Machine-learning estimates, not calculations

[ML-estimated hybrid DFT (HSE06)] GaN, Re_Ga-Hf_Ga associate (remark: shallow levels aren't counted): trap level Et − Ev (+2/+1) = 2.01 eV
[ML-hybrid DFT (HSE06)] zinc-blende GaAs in F-43m, Sb on Ga's site next to Zr on Ga's site (remark: shallow levels aren't counted): trap level Et − Ev (+3/+2) = 1.1 eV
[ML-hybrid DFT (HSE06)] diamond cubic Si in Fd-3m, interstitial Cr next to interstitial H: E_bind for (Cr_i-H_i) (q = 0) from Cr_i (q = +1) + H_i (q = -1) (isolated defects minus complex) = 1.61 eV
[estimated hybrid DFT (HSE06)] Ge, Te_Ge-S_Ge associate: E_bind for (S_Ge-Te_Ge) (q = +2) from S_Ge (q = 0) + Te_Ge (q = +2) (isolated defects minus complex) = 1.47 eV
[ML-predicted hybrid DFT (HSE06)] zinc-blende Si0.5Ge0.5 in #216, K_i-Sb_Si associate, ordered alloy (remark: shallow levels aren't counted): trap level Et − Ev (+2/0) = 0.94 eV
[ML-estimated hybrid DFT (HSE06)] 2H-WSe2, Be_W-Be_W associate (remark: shallow levels aren't counted): trap level Et − Ev (-2/-3) = 1.12 eV
[ML-estimated hybrid DFT (HSE06)] 4H-SiC, Cr_i-Au_Si associate (remark: shallow levels aren't counted): trap depth Ec − Et (-1/-2) = 0.33 eV
[ML-hybrid DFT (HSE06)] AlAs, defect pair of a vanadium interstitial defect and a K-for-Al substitution (remark: shallow levels aren't counted): trap depth Ec − Et (0/-1) = 0.71 eV
[ML-predicted hybrid DFT (HSE06)] α-quartz SiO2, Y_Si-S_O associate (remark: shallow levels aren't counted): trap level Et − Ev (+3/+2) = 0.68 eV
[ML-predicted hybrid DFT (HSE06)] rhombohedral perovskite AlLaO3, Ta_La-Cd_Al associate: E_bind for neutral defects (isolated defects minus complex) = 4.38 eV
[ML-predicted hybrid DFT (HSE06)] β-Ga2O3 in C2/m, Ga on O's site next to W on Ga's site: E_bind for (Ga_O-W_Ga) (q = +7) from Ga_O (q = +4) + W_Ga (q = +3) (isolated defects minus complex) = -2.48 eV
[ML-estimated DFT (r2SCAN)] GaSb in F-43m, vanadium migration by the interstitial mechanism, zinc-blende, charge +2: migration barrier = 1.2 eV